ML-r2SCAN+rVV10 gives AgRb2NbSe4 [P-42m] a me* of 1.76 m_e.